ML-r2SCAN+rVV10 predicts that AgSn<sub>2</sub>Bi<sub>3</sub> (Imm2, #44) has an elastic constant (C13) of 36 GPa. ML-r²SCAN gives TiCrGaC (P-3m1, #164) an interband ε2 (2 eV) of 21.3.